Surrogate-model predictions

monoclinic ZrO2, Mg_Zr substitution paired with yttrium at a zirconium site / estimated HSE06 (remark: shallow levels aren't counted) / ε(0/-1) referenced to the valence band edge 0.99 eV
InGaZnO4 in P2/m, arsenic substituting for gallium next to substitutional germanium on the indium sublattice, an ordered alloy / surrogate HSE06 (remark: shallow levels aren't counted) / +3/+1 charge-state transition energy above the VBM 2.42 eV
cubic Y2O3 in Ia-3, Ca on Y's site next to interstitial Cu / ML-estimated HSE06 (remark: shallow levels aren't counted) / transition level above valence band (+2/+1) 0.68 eV
4H-SiC, Ga_C-C_i pair / ML-estimated HSE06 (remark: shallow levels aren't counted) / ε(0/-1) referenced to the valence band edge 2.24 eV
monoclinic HfO2 in P21/c, O_Hf substitutional defect directly beside an interstitial Cr atom / ML-predicted HSE06 / defect-pair binding energy for O_Hf(-2) + Cr_i(0) → O_Hf–Cr_i(-2) 3.14 eV
zinc-blende BAs, As_B substitutional defect as a nearest neighbour of the B monovacancy / surrogate HSE06 (remark: shallow levels aren't counted) / +1/0 ionization level above the VBM 0.55 eV
beta-Ga2O3 in C2/m, single Cu atom replacing Ga paired with one P atom in place of a host O atom at nearest-neighbour distance / ML-predicted HSE06 / E_B (neutral) 2.42 eV
zinc-blende InP in F-43m, Ag_In-Zn_In complex / surrogate HSE06 (remark: shallow levels aren't counted) / -2/-3 level relative to the VBM 0.97 eV
corundum (Al2O3), Hf_Al-K_i complex / ML-estimated HSE06 (remark: shallow levels aren't counted) / +2/+1 charge-state transition energy above the VBM 6.15 eV
wurtzite GaN in P63mc, P_Ga-Li_i pair / surrogate HSE06 / binding energy associated with P_Ga(+2) + Li_i(+1) → P_Ga–Li_i(+3) -0.9 eV
Hf0.5Zr0.5O2 in hafnia's polar orthorhombic form, with Hf and Zr in alternate (001) planes, extra N atom between lattice sites paired with substitutional Re on the Zr site at nearest-neighbour distance / estimated HSE06 / binding energy of the pair in charge state -2 0.32 eV
cubic BN, nearest-neighbor pair of an O interstitial and Cl in place of one N atom / estimated HSE06 / pair binding energy at total charge 0 4 eV
C in Fd-3m, vacancy of C next to interstitial Cl / surrogate HSE06 / neutral complex dissociation energy 8.35 eV
anatase TiO2 in I41/amd, Ti on O's site next to Zr on Ti's site / surrogate HSE06 / binding energy for Ti_O(+4) + Zr_Ti(0) → Ti_O–Zr_Ti(+4) 0.07 eV
cubic In2O3, V_O-F_i complex / surrogate HSE06 / binding energy (positive if they attract) (Fermi level at mid-gap) 1.51 eV
bixbyite Sc2O3, Ta atom at an interstitial site carrying total charge +2 / ML-HSE06 / hopping barrier for long-range diffusion 2.31 eV